ML estimates for materials that may not exist (not simulated directly)

Calculations on a (20-1)-oriented Y4Si5B6 surface (C2/m) with ML-DFT-PBEsol yield a work function φ of 4.03 eV.

Calculations on a (110)-oriented In2AsP surface (I-42d) with ML-r2SCAN+rVV10 yield an IP of 5.26 eV.

Calculations on amorphous As35Sb28Se20Te17 with ML-r2SCAN with HSE06's shift (remark: a learned potential made the glass; this method failed a lab check) yield a predicted Eg (Tauc) of 0.70 eV.

With ML-DFT-r2SCAN, we obtain for CsBaRu2Ir2As4 (P-4m2) a predicted VBM–CBM gap of 0.00 eV.

Calculations on amorphous AlSiTiOx (Al:Si:Ti = 67:22:11) with ML-r2SCAN+rVV10 (remark: a learned potential made the glass) yield a formation energy per atom of -3.16 eV/atom.

With ML-DFT-r2SCAN, we obtain for amorphous Ti-Sc-O-N (cation ratio Ti:Sc = 73:27, N/(N+O) = 0.5) (remark: a learned potential made the glass) a DC dielectric constant of 33.3.

With ML-DFT-r2SCAN, we obtain for the Ti2AlN–β-Ga2O3(-201) interface a γ_int of -3.89 J m-2.

Calculations on TlB15As8P8 (P-1) with ML-DFT-r2SCAN yield an average electron effective mass of 0.45 m0.

Calculations on GeCo4Au5 (P4/mmm) with ML-DFT-r2SCAN yield a heat of formation of 0.14 eV/atom.

Calculations on the Fd-3m LaRh2(100)/I4/mmm Bi2O2Se(112) interface with ML-r2SCAN+rVV10 with HSE06 band edges (remark: this method failed a lab check) yield a Schottky barrier to the conduction band of -0.45 eV.

Calculations on the (100) surface of Ca2MgAg3Bi3Te9 (I4/mmm) with ML-DFT-r2SCAN yield a surface energy per unit area of 0.29 J m-2.

Calculations on amorphous Hf-Si-Mg-O-N (cation ratio Hf:Si:Mg = 52:27:21, N/(N+O) = 0.5) with ML-r2SCAN with HSE06's shift (remark: a learned potential made the glass; this method failed a lab check) yield a predicted Eg (Tauc) of 3.72 eV.

With ML-r2SCAN+rVV10, we obtain for Ba4Sb3Te (P3m1) a predicted VBM–CBM gap of 0.00 eV.

With an ML model of a dielectric-dependent hybrid + spin-orbit coupling, we obtain for the junction between NaNbO3 and AgSbO3, pseudomorphic on SrTiO3(001) (remark: this method failed a lab check) a valence band discontinuity ΔEv (positive if higher in NaNbO3) of -0.79 eV.

Calculations on a (010)-oriented Sr3Ca9La3Zn4Ru3O28 surface (Imm2) with ML-DFT-r2SCAN yield a surface energy per unit area of 1.12 J m-2.

Calculations on amorphous Ge–As–Te–Se (21 at.% Ge, 20 at.% As, 13 at.% Te and 46 at.% Se) with ML-r2SCAN+rVV10 (remark: a learned potential made the glass) yield a volumetric mass density of 4.54 g/cm3.

With ML-DFT-HSE06, we obtain for LaSiAsO6 (P312) a heat of formation of -2.53 eV/atom.

Calculations on K5Pt2H2Mn4O12IBr4 (Cm) with ML-GW (G0W0 from r2SCAN) yield a predicted VBM–CBM gap of 2.77 eV.

With ML-DFT-r2SCAN, we obtain for a (001)-oriented MgTa2O6 surface (Pbcn) (from the bulk band edges) an IP of 8.06 eV.

With ML-DD-r2SCANH with spin-orbit coupling, we obtain for Rb2LiCl3 (Cmcm) a predicted VBM–CBM gap of 8.77 eV.

Calculations on V5O6 (C2/m) with ML-r2SCAN+U yield a K0 of 175 GPa.

With ML-r2SCAN with HSE06 band edges, we obtain for the Y5Sn3–diamond(111) interface (remark: this method failed a lab check) a Schottky barrier to the conduction band of 4.00 eV.

Calculations on ZrPd2SeF12 (C2) with ML-DFT-r2SCAN (remark: without LO-TO splitting) yield a highest optical phonon frequency at Γ of 658 cm-1.

With ML-DFT-r2SCAN, we obtain for PrMn2Al8B4Mo6 (Cm) (remark: 4f levels left out) a predicted VBM–CBM gap of 0.00 eV.

Calculations on YAl3Te6 (P2/m) (at 300 K) with ML-r2SCAN+rVV10 yield an isotopically pure lattice thermal conductivity of 1.48 W/(m K).

With ML-DFT-r2SCAN, we obtain for AlNb3O6 (P-62m) an average electron effective mass of 1.73 m0.

With ML-DFT-r2SCAN, we obtain for the (110) surface of Gd2Ta2O5N2 (I4122) an IP of 5.33 eV.

Calculations on HfTi2AlC (P4/mmm) with ML-DFT-r2SCAN yield a K0 of 158 GPa.

Calculations on nitrogen replacing tellurium in Nb2SiTe4 (P2_1/c) with ML-r2SCAN+rVV10 with HSE06 band edges (remark: further charges may be stable) yield a (-/0) acceptor level above the valence band of 0.14 eV.

With ML-DFT-r2SCAN, we obtain for ScGePO6 (P4_2nm) a K0 of 245 GPa.

With ML-DFT-r2SCAN, we obtain for Zr7TaCu8Ge8 (P4mm) a room-temperature resistivity of 30.9 uOhm cm.

Calculations on Sc2CuTe2AuO2 (P4/nmm) with ML-DFT-r2SCAN (remark: without LO-TO splitting) yield a highest optical phonon frequency at Γ of 506 cm-1.